SnMgAs2 [P-4m2, no. 115], temperature: 300 K; ML-r²SCAN+rVV10; median phonon scattering time for heat-carrying modes 77 ps
ZnAl4RaSe3S5 [P-1, no. 2], temperature: 300 K; ML-r²SCAN+rVV10; median phonon scattering time for heat-carrying modes 5.1 ps
AlLiP2O7 [P2_1, no. 4], temperature: 300 K; ML-r2SCAN meta-GGA; median phonon scattering time for heat-carrying modes 9.3 ps
Hf3Ti2Cd10Te8S12 [Cmmm], at 300 K; ML-r2SCAN meta-GGA; median phonon scattering time for heat-carrying modes 19.1 ps
ordered Ga0.8In0.2Sb [R3m, no. 160], temperature: 300 K; ML-r²SCAN+rVV10; median phonon scattering time for heat-carrying modes 100 ps
Nd4In2O7 [C2/m], at 300 K; ML-r2SCAN meta-GGA; median phonon scattering time for heat-carrying modes 10.4 ps
Na3CeAc2S6 [C2/m], at 300 K; ML-r²SCAN+rVV10; median phonon scattering time for heat-carrying modes 9.8 ps
AlYS3 [Cmc2_1, no. 36], temperature: 300 K; ML-r²SCAN+rVV10; median phonon scattering time for heat-carrying modes 20.8 ps
MoSnO3 [P2/c, no. 13], temperature: 300 K; ML-r²SCAN+U; median phonon scattering time for heat-carrying modes 10.4 ps
CaGeP2 [I-42d, no. 122], temperature: 300 K; ML-r²SCAN+rVV10; median phonon scattering time for heat-carrying modes 2.92 ps
Ni3V2SrAs5O18 [Pnma, no. 62], temperature: 300 K; ML-r²SCAN+U; median phonon scattering time for heat-carrying modes 7.0 ps
GaYO3 [Pnma, no. 62], temperature: 300 K; ML-r²SCAN+U; median phonon scattering time for heat-carrying modes 10.2 ps
Ni2O3 [R-3, no. 148], temperature: 300 K; ML-r²SCAN+rVV10; median phonon scattering time for heat-carrying modes 14.5 ps
CaY2GeO6 [P21/c], at 300 K; ML-r2SCAN meta-GGA; median phonon scattering time for heat-carrying modes 6.9 ps
Cr2CuSrO8 [R-3, no. 148], temperature: 300 K; ML-r2SCAN meta-GGA; median phonon scattering time for heat-carrying modes 2.57 ps
Hg3CaTe4 [Imm2], at 300 K; ML-r²SCAN+rVV10; median phonon scattering time for heat-carrying modes 3.52 ps